Task: estimate the ML-r2SCAN meta-GGA result for Al13 Co2 Cu2 Fe4 V2 Y2 (Imm2).
Answer: sunlight absorbed by an opaque piece 45 %

Q: What does ML-r2SCAN meta-GGA give for Ag2 Ca2 Cu1 (Cmmm)?
A: The sunlight absorbed by an opaque piece is 28 %.